ML-HSE06 predicts that Co2Fe3Ga5O15 (P1, #1) has an estimated energy gap of 3.26 eV.
ML-r2SCAN+D3 predicts that amorphous Sb32Ge5Se42Te21 (remark: a learned potential made the glass) has an E_form of -0.12 eV atom⁻¹.
ML-r²SCAN predicts that amorphous 43.1Ta2O5·19.5Al2O3·37.4HfO2 (remark: a learned potential made the glass) has a total dielectric constant (electronic + ionic) of 15.5.
ML-r2SCAN+rVV10 with HSE06 band edges predicts that the Pd(001)/andalusite-type Al2SiO5(001) interface has an electron barrier height of 4.09 eV.
ML-r2SCAN on a learned potential's paths gives technetium vacancy diffusion in TcAcGe3 (Pm-3n, #223) (path: the easiest) an activation energy for migration of 2.30 eV.
ML-r2SCAN, quasi-harmonic to first order predicts that Ni3LuTe7 (R-3c, #167) has a mean linear thermal expansion coefficient at 300 K from r2SCAN of 12.8 ppm/°C.
ML-r²SCAN predicts that TiSb on top of Si(100), with Se segregated at the interface has an interface energy per unit area of 0.58 J m-2.
ML-r2SCAN+rVV10 with HSE06 band edges gives magnesium on the copper site (MgCu) in SnZnCu2Te3S (Cm, #8) (remark: further charges may be stable) a transition level ε(+1/0) measured from the VBM of 0.48 eV.
ML-r²SCAN predicts that NiSr2O6 (P42/mnm, #136) has an electron effective mass m* of 3.3 mₑ.
ML-r²SCAN gives ScGeLa3 (R-3, #148) a heat of formation of -0.38 eV atom⁻¹.
ML-r²SCAN predicts that a W2NbB(130) slab (Pmmn, #59) has an E_vac − EF of 4.55 eV.
ML-r²SCAN gives the (110) surface of MgGa2O4 (P4122) a specific surface energy of 1.39 J m-2.
ML-r²SCAN gives the (112) surface of BaPdIn2Hf (I4mm) a Cl adsorption energy (r2SCAN) of -2.59 eV.
ML-r²SCAN gives Ga and Se on each other's sites in Ga2Se3 (P21/m) (charge: 0) a swap energy ΔE_swap for two nearby atoms of 3.62 eV.
ML-HSE06 + spin-orbit coupling gives the In0.3125Ga0.6875As0.375Sb0.625/CdS heterojunction, pseudomorphic on GaSb(110) (remark: this method failed a lab check) an Ec(CdS) - Ec(In0.3125Ga0.6875As0.375Sb0.625) of -0.22 eV.
ML-r2SCAN+rVV10 gives CrO2(110) (P42/mnm) on top of Ba2ZnN2(001) (I4/mmm), fit 2 (remark: this method failed a lab check) a work of interfacial separation of 1.74 J m-2.
ML-HSE06 + spin-orbit coupling predicts that the ZnCdSe (31.25% Zn)/AlGaSb (18.75% Al) heterojunction, pseudomorphic on AlAs0.25Sb0.75(001) (remark: this method failed a lab check) has an Ec(Al0.1875Ga0.8125Sb) - Ec(Zn0.3125Cd0.6875Se) of 0.77 eV.
ML-HSE06 with spin-orbit coupling where it matters, over all directions predicts that LiB6C (Cmce, #64) has an electron effective mass m* of 0.54 mₑ.
ML-r²SCAN gives a neutral vacant rhodium site (VRh) in In5Rh3 (Cmcm, #63) (Rh-rich conditions) a ΔEf of 0.90 eV.
ML-HSE06 predicts that WMo2Co4Be8C9 (P63/mmc, #194) has an estimated energy gap of 0.00 eV.
ML-HSEsol predicts that GaInSb2 (P-4m2, #115) has a total (electronic + ionic) dielectric constant of 16.3.
ML-r²SCAN predicts that Zr2Fe5AlB2 (Pbam) has a heat of formation of -0.28 eV atom⁻¹.
an ML model of a dielectric-dependent hybrid + spin-orbit coupling predicts that PbSnO3/KTaO3 on NaSbO3(001) (remark: this method failed a lab check) has an Ev(PbSnO3) - Ev(KTaO3) of 0.88 eV.
ML-r²SCAN gives a-In24Te19Se57 (remark: a learned potential made the glass) a total dielectric constant (electronic + ionic) of 22.4.
ML-r2SCAN+U+rVV10 and HSE06 predicts that FBr3 (P-1) has a total (electronic + ionic) dielectric constant of 9.8.
ML-HSE06 gives BiSbS (C2/m, #12) an estimated energy gap of 0.00 eV.
ML-r²SCAN predicts that the Pt(Sr) alloy at 400 K has a GB segregation free energy of -1.56 eV.
ML-r2SCAN0 predicts that Sr6ScAlB6O18 (R-3, #148) has a total (electronic + ionic) dielectric constant of 9.4.
ML-HSE06 gives Mg4PtZr3O12 (P-1) an ε∞ of 4.10.
ML-r²SCAN predicts that InAg2Dy (P6/mmm, #191) has a heat of formation of -0.35 eV atom⁻¹.
ML-r²SCAN gives S in Ni at 450 K a GB segregation free energy of -1.27 eV.
ML-r²SCAN predicts that IrNpO4 (Cmmm) has a plasma frequency of 1.37 eV.